Machine-learning estimates, not calculations

We ran ML-predicted r2SCAN+rVV10 on Aem2 Bi2TeO5(100) on Fm-3m HgF2(100) and found that its work of separation per unit area is 0.93 J m-2.
We ran ML-predicted r2SCAN+rVV10 on MnP-structured PtSi(011) with a La(001) overlayer (remark: this method has passed no lab check, and failed one on pairs that react) and found that its interface separation energy is 3.1 J m-2.
When an α-ZnAl2S4(100)/tetragonal Y2Ge2O7(001) stack is calculated with ML-predicted r2SCAN+rVV10, the work of separation per unit area is 1.62 J m-2.
When Pm-3m Ni3Si(110) on Fddd TiSi2(010) is calculated with ML-predicted r2SCAN+rVV10, the work of separation per unit area is 4.23 J m-2.
When a monoclinic Ni3Sn4(001)/orthorhombic Ni2Ge(001) stack is calculated with ML-predicted r2SCAN+rVV10, the work of separation per unit area is 2.87 J m-2.
We ran ML-predicted r2SCAN+rVV10 on an orthorhombic Ca3GeO(121)/orthorhombic Ca3SiO(001) stack and found that its work of separation per unit area is 2.04 J m-2.
We ran ML-predicted r2SCAN+rVV10 on a hexagonal FeSn(10-10)/cubic ZrIr3(100) stack and found that its work of separation per unit area is 3.87 J m-2.
We ran ML-predicted r2SCAN+rVV10 on a cubic NaF(100)/perovskite PrScO3(100) stack and found that its work of separation per unit area is 0.75 J m-2.
When a CsCl-type YbIn(100)/cubic Mg3NF3(100) stack is calculated with ML-predicted r2SCAN+rVV10 (remark: this method failed a lab check: work of separation), the work of separation per unit area is 0.85 J m-2.
When a L12 ScRh3(111)/rhombohedral MgPdF6(01-12) stack is calculated with ML-predicted r2SCAN+rVV10 (remark: this method failed a lab check: work of separation), the work of separation per unit area is 3.59 J m-2.
We ran ML-predicted r2SCAN+rVV10 on a hexagonal YCu5(10-10)/tetragonal TaO2(100) stack and found that its work of separation per unit area is 2.15 J m-2.
We ran ML-predicted r2SCAN+rVV10 on a TaN(10-11) [P-6m2]/bcc V(110) stack and found that its work of separation per unit area is 4.72 J m-2.
We ran ML-predicted r2SCAN+rVV10 on a cubic SrTl(100)/cubic Mg2Sn(111) stack (remark: this method failed a lab check: work of separation) and found that its work of separation per unit area is 1.15 J m-2.
We ran ML-predicted r2SCAN+rVV10 on a D03 Fe3Si(111)/orthorhombic RuB2(100) stack and found that its work of separation per unit area is 4.15 J m-2.
When MoSi-terminated A15-structured Mo3Si(001) with a Re(0001) overlayer is calculated with ML-predicted r2SCAN+rVV10 (remark: this method has passed no lab check, and failed one on pairs that react), the interface separation energy is 4.91 J m-2.
When a trigonal PtSe2(0001)/rhombohedral IrF3(0001) stack is calculated with ML-predicted r2SCAN+rVV10 (remark: this method failed a lab check: work of separation), the work of separation per unit area is 0.88 J m-2.
We ran ML-predicted r2SCAN+rVV10 on I4/mcm W2B(211) on P4/nmm PrSF(001) (remark: this method failed a lab check: work of separation) and found that its work of separation per unit area is 1.91 J m-2.
We ran ML-predicted r2SCAN+rVV10 on a rhombohedral Sb(0001)/hexagonal LaGa2(0001) stack and found that its work of separation per unit area is 1.84 J m-2.
When an antiperovskite Ti3AlC(111)/trigonal CaMg2N2(0001) stack is calculated with ML-predicted r2SCAN+rVV10 (remark: this method failed a lab check: work of separation), the work of separation per unit area is 2.32 J m-2.
When a tetragonal TiAlN2(001) [rock salt (100)]/orthorhombic CaTi2O4(001) stack is calculated with ML-predicted r2SCAN+rVV10, the work of separation per unit area is 2.37 J m-2.
When Ba(110) on TaN(110) (rock salt structure) is calculated with ML-predicted r2SCAN+rVV10 (remark: this method has passed no lab check, and failed one on pairs that react), the interface separation energy is 2.46 J m-2.
When a WC-type ZrTe(10-11)/bct Pa(110) stack is calculated with ML-predicted r2SCAN+rVV10, the work of separation per unit area is 2.66 J m-2.
When a trigonal AgScSe2(10-10)/rhombohedral Bi2Te2Se(0001) stack is calculated with ML-predicted r2SCAN+rVV10, the work of separation per unit area is 0.28 J m-2.
When a CsCl-type ThTe(111)/hexagonal V2AlC(0001) stack is calculated with ML-predicted r2SCAN+rVV10, the work of separation per unit area is 2.7 J m-2.
When a hexagonal Ti(10-10)/rhombohedral RbTbS2(10-14) stack is calculated with ML-predicted r2SCAN+rVV10 (remark: this method failed a lab check: work of separation), the work of separation per unit area is 1.76 J m-2.
When an orthorhombic Ru5Si3(010)/orthorhombic Pd7Se4(010) stack is calculated with ML-predicted r2SCAN+rVV10, the work of separation per unit area is 3.07 J m-2.
When a hexagonal Mg(10-10)/perovskite GdGaO3(110) stack is calculated with ML-predicted r2SCAN+rVV10 (remark: this method failed a lab check: work of separation), the work of separation per unit area is 1.55 J m-2.
We ran ML-predicted r2SCAN+rVV10 on a tetragonal TaO2(100)/orthorhombic Ag3PS4(010) stack (remark: this method failed a lab check: work of separation) and found that its work of separation per unit area is 0.54 J m-2.
We ran ML-predicted r2SCAN+rVV10 on Fm-3m Ni(110) on F-43m InP(100) (remark: this method failed a lab check: work of separation) and found that its work of separation per unit area is 3.14 J m-2.
When a trigonal SiTe2(0001)/tetragonal Ta5Si3(211) stack is calculated with ML-predicted r2SCAN+rVV10, the work of separation per unit area is 2.62 J m-2.
We ran ML-predicted r2SCAN+rVV10 on La(111) on RuB2(210) (ruthenium diboride structure) (remark: this method has passed no lab check, and failed one on pairs that react) and found that its interface separation energy is 3.03 J m-2.
We ran ML-predicted r2SCAN+rVV10 on a hcp Os(10-10)/tetragonal Nb5Se4(100) stack and found that its work of separation per unit area is 2.52 J m-2.